Neural-network predictions for known or invented materials

1. Hf8Ti7N16 (0001) surface (space group No. 166): ML-r²SCAN surface energy 0.38 J/m²
2. brown phase CuNd2BaO5: ML-r²SCAN shear modulus 67 GPa